Estimates, from a fitted model

For each compound: ML-estimated phonon thermal conductivity [W/(m K)]; ML-estimated bulk modulus [gigapascals]
CsSe 0.55 14
CdSiAg 2.0 90
B3Ru 45 270
cubic RuGe0.25Sb2Te0.75 (Im-3, cubic) 1.6 90
MnCdInO3 3.9 130
Ca3.75Sr1.25Al2Sb6 1.1 43
cubic ZrCo0.86Ir0.14Sb (F-43m, cubic) 10 140
SiVTe3 2.4 36
cubic BrNiSn (F-43m, cubic) 2.1 60
Te0.08Pb0.92Sn0.11Se0.89 1.0 50
LuTi2Re4Ge4 6.1 190
NdZrIn 4.3 68
Mo0.86Co0.14S2 22 68
CaBe2Sb2 7.5 57
CeLuSiRuPt5 2.3 170
FeCoP2 14 200